Estimated by a model fitted to DFT

a tetragonal Nb4N5(001)/rock-salt TbTe(100) stack was studied in ML-estimated r2SCAN+rVV10, where its work of separation (WoS) equals 1.31 J m⁻².

Within ML-estimated r2SCAN+rVV10, P6/mmm ZrB2(11-20) on Cmcm YBO3(100) (remark: this method failed a lab check: work of separation) is found to have a work of separation (WoS) of 1.84 J m⁻².

Within ML-estimated r2SCAN+rVV10, a tetragonal GeO2(110)/cubic AgBr(110) stack is found to have a work of separation (WoS) of 0.52 J m⁻².

Within ML-estimated r2SCAN+rVV10, a tetragonal TiAl3(001)/CsCl-type TbZn(110) stack is found to have a work of separation (WoS) of 2.72 J m⁻².

the lithium niobate-type LiTaO3(10−10)–CoAl(110) interface was studied in ML-estimated r2SCAN+rVV10 (remark: this method failed a lab check: a work of adhesion's change between two substrates), where its interfacial cleavage energy equals 1.35 J m⁻².

Within ML-estimated r2SCAN+rVV10, a rock-salt KF(100)/cation-ordered rock-salt Li3NbO4(100) stack is found to have a work of separation (WoS) of 0.46 J m⁻².

an orthorhombic BaZnF4(010)/orthorhombic Sc2S3(001) stack was studied in ML-estimated r2SCAN+rVV10, where its work of separation (WoS) equals 0.83 J m⁻².

a chalcopyrite AgGaTe2(101)/cubic BaF2(111) stack was studied in ML-estimated r2SCAN+rVV10, where its work of separation (WoS) equals 0.35 J m⁻².

Within ML-estimated r2SCAN+rVV10, Ima2 Ca2Al2O5(010) on R-3c AlF3(01-12) is found to have a work of separation (WoS) of 1.83 J m⁻².

a hexagonal TiB2(0001)/trigonal TiS2(0001) stack was studied in ML-estimated r2SCAN+rVV10 (remark: this method failed a lab check: work of separation), where its work of separation (WoS) equals 3.64 J m⁻².

Within ML-estimated r2SCAN+rVV10, a wurtzite CuI(10-10)/orthorhombic BaPdS2(010) stack is found to have a work of separation (WoS) of 0.35 J m⁻².

Within ML-estimated r2SCAN+rVV10, a cubic CoAl(100)/bcc Cr(100) stack is found to have a work of separation (WoS) of 5.21 J m⁻².

a tetragonal FePt(100)/4H-CdBr2(0001) [4H polytype] stack was studied in ML-estimated r2SCAN+rVV10 (remark: this method failed a lab check: work of separation), where its work of separation (WoS) equals 0.5 J m⁻².

Im-3m Ta(100) on P4/mmm FeNi(101) was studied in ML-estimated r2SCAN+rVV10, where its work of separation (WoS) equals 4.08 J m⁻².

a hexagonal Ti2AlC(0001)/orthorhombic RuB2(100) stack was studied in ML-estimated r2SCAN+rVV10, where its work of separation (WoS) equals 4.85 J m⁻².

Within ML-estimated r2SCAN+rVV10, a cubic YZn(100)/olivine-type BeAl2O4(100) stack (remark: this method failed a lab check: work of separation) is found to have a work of separation (WoS) of 2.23 J m⁻².

a cubic Ti2C(100)/hcp Os(10-10) stack was studied in ML-estimated r2SCAN+rVV10, where its work of separation (WoS) equals 4.73 J m⁻².

a tetragonal MnAl(001)/rhombohedral Ga3PO7(11-20) stack was studied in ML-estimated r2SCAN+rVV10 (remark: this method failed a lab check: work of separation), where its work of separation (WoS) equals 2.82 J m⁻².

Within ML-estimated r2SCAN+rVV10, a rock-salt InTe(111)/chalcopyrite AgAlTe2(110) stack (remark: this method failed a lab check: work of separation) is found to have a work of separation (WoS) of 0.53 J m⁻².

an orthorhombic Ag3Sn(001)/orthorhombic AuSn4(001) stack was studied in ML-estimated r2SCAN+rVV10, where its work of separation (WoS) equals 1.09 J m⁻².

a cubic FeNi3(100)/cubic TaC(100) stack was studied in ML-estimated r2SCAN+rVV10, where its work of separation (WoS) equals 3.31 J m⁻².

a cubic PbSe(100)/tetragonal CaHCl(001) stack was studied in ML-estimated r2SCAN+rVV10, where its work of separation (WoS) equals 0.22 J m⁻².

Within ML-estimated r2SCAN+rVV10, a fcc Cu(100)/B2 TiTc(111) stack is found to have a work of separation (WoS) of 3.36 J m⁻².

a L10 NbIr(101)/hexagonal TaSi2(10-10) stack was studied in ML-estimated r2SCAN+rVV10, where its work of separation (WoS) equals 4.06 J m⁻².

Within ML-estimated r2SCAN+rVV10, a cubic LaS(100)/rhombohedral TlSbTe2(10-14) stack (remark: this method failed a lab check: work of separation) is found to have a work of separation (WoS) of 1.43 J m⁻².

Within ML-estimated r2SCAN+rVV10, a B20 PdGa(110)/cubic InAs(110) stack (remark: this method failed a lab check: work of separation) is found to have a work of separation (WoS) of 1.52 J m⁻².

Cmc21 Ag5SbS4(110) on P-3m1 SrZn2As2(0001) was studied in ML-estimated r2SCAN+rVV10, where its work of separation (WoS) equals 0.58 J m⁻².

a β′-TaRu(101)/rhombohedral CuInO2(01-12) stack was studied in ML-estimated r2SCAN+rVV10 (remark: this method failed a lab check: work of separation), where its work of separation (WoS) equals 2.58 J m⁻².

a B2 VTc(111)/Chevrel-phase Mo3Te4(10-11) stack was studied in ML-estimated r2SCAN+rVV10, where its work of separation (WoS) equals 2.39 J m⁻².

a hexagonal WN(0001)/hexagonal Pm(0001) stack was studied in ML-estimated r2SCAN+rVV10, where its work of separation (WoS) equals 4.54 J m⁻².

Within ML-estimated r2SCAN+rVV10, Co(0001) on HfC(001) (rock salt structure) (remark: this method has passed no lab check, and failed one on pairs that react) is found to have an interfacial cleavage energy of 3.06 J m⁻².

a tetragonal BaSe3(100)/trigonal BaMg2P2(0001) stack was studied in ML-estimated r2SCAN+rVV10, where its work of separation (WoS) equals 1.15 J m⁻².